ML-r2SCAN+U and HSE06 predicts that ordered Mg$_{0.5}$Hg$_{0.5}$NiO$_{2}$ (P$\bar{3}$m1) has a static dielectric constant of 9.8. ML-r2SCAN+U and HSE06 predicts that SiTa$_{2}$O$_{6}$ (Cm) has a static dielectric constant of 19.6. ML-r2SCAN predicts that CsK3Dy3BiSe8 (P21212) has a static dielectric constant of 15.4. ML-r2SCANh predicts that SnGaCuS$_{4}$ (I$\bar{4}$) has a static dielectric constant of 9.1. ML-r2SCAN and r2SCAN+rVV10 gives ScRbPo$_{2}$ (R$\bar{3}$m) a static dielectric constant of 15.3. ML-r2SCAN+U, with HSE06's ε∞ gives FeAs2O6 (C2/m) a static dielectric constant of 10.7. ML-r2SCAN+U and HSE06 predicts that Zr$_{4}$CrBaO$_{10}$ (P4/ncc) has a static dielectric constant of 28.0. ML-r2SCAN+U, with HSE06's ε∞ gives Nb$_{4}$OTe$_{9}$I$_{4}$ (C2/c) a static dielectric constant of 11.5.